Predictions of a model fitted to DFT (not first-principles results)

ML-r²SCAN gives Ta9U2Gd3Nd2O35 (I-4) an electronic permittivity by r2SCAN of 4.86.
ML-HSE06 gives NaLi2Cr2CoO6 (Cmc21) an electronic permittivity of 4.19.
ML-r²SCAN predicts that Ca2PN3 (Cmc21) has an electronic permittivity of 4.54.
ML-HSE06 predicts that Ti2Sr3O5F4 (I4/mmm) has an electronic permittivity of 3.71.
ML-HSE06 gives SnInAgS4 (I-4) an electronic permittivity of 5.55.
ML-HSE06, on the structure from HSEsol gives K3Nb4O13B (P3) an electronic permittivity in HSE06 of 4.06.
ML-HSE06 predicts that Mn4Cu7O13 (P4/mnc) has an electronic permittivity of 5.36.
ML-HSEsol predicts that Mg2Zn2TeSe3 (C2) has an electronic permittivity of 5.37.
ML-HSE06 predicts that BiScO4 (P2/c) has an electronic permittivity of 4.87.
ML-r²SCAN+U and HSE06 gives KCoAsO4·H2O (Pc) an electronic permittivity of 2.76.
ML-HSE06 gives SnLiF6 (I4_1/acd) an electronic permittivity of 2.06.
ML-r²SCAN predicts that cesium aluminum molybdate (R-3m) has an electronic permittivity by r2SCAN of 2.87.
ML-HSE06 predicts that Ta2Ba2O7 (Cmcm) has an electronic permittivity of 4.03.
ML-r²SCAN predicts that BaAlIn2GaTe7 (P4/nbm) has an electronic permittivity by r2SCAN of 7.87.
ML-r²SCAN predicts that C30H35N3O4 (P1) has an electronic permittivity of 2.70.
ML-HSE06, on the structure from r²SCAN+U predicts that NiZnSi2O6 (C2/c) has an electronic permittivity of 3.06.
ML-HSE06 gives RbKMoO4 (P3m1) an electronic permittivity of 2.51.
ML-PBEsol+U predicts that NiY2SiO6 (Pnma) has an electronic permittivity of 4.13.
ML-HSE06 gives CdBaSi3O8 (P-1) an electronic permittivity of 2.67.
ML-HSE06 predicts that C11H9F3N4O2 (P-1) has an electronic permittivity of 2.69.
ML-HSE06 predicts that WCrLaO6 (P-31c) has an electronic permittivity of 4.41.
ML-HSE06 gives CuN2H6Br (C2/c) an electronic permittivity of 2.98.
ML-HSE06 gives Tl2SiCl6 (Fm-3m) an electronic permittivity of 3.57.
ML-HSE06 predicts that C4H8ClF2NO2 (P2_1/c) has an electronic permittivity of 2.31.
ML-r²SCAN gives CdRb2Ge2S6 (Cc) an electronic permittivity of 4.09.
ML-HSE06 predicts that BiSrO2Cl (Cmcm) has an electronic permittivity of 3.73.
ML-HSE06 predicts that K3Na3Si2Pb6Cl26 (Cc) has an electronic permittivity of 3.16.
ML-HSEsol predicts that AlCa3Ba3K3As6 (P-1) has an electronic permittivity of 6.47.
ML-HSE06 predicts that AlGa2Cs3Te6 (I-4m2) has an electronic permittivity of 5.88.
ML-r²SCAN+U and HSE06 gives ZnSb3O8 (P1) an electronic permittivity of 4.56.
ML-r²SCAN+U and HSE06 predicts that SrH2MnV2O8 (C2/c) has an electronic permittivity of 3.67.
ML-r²SCAN predicts that praseodymium(III) arsenate (I4_1/a) has an electronic permittivity by r2SCAN of 3.71.